Surrogate-model predictions

| formula | method | work of interfacial separation [J/m²] |
|---|---|---|
| LaZn(110) on top of TiRe(100) | estimated r2SCAN+rVV10 | 3.9 |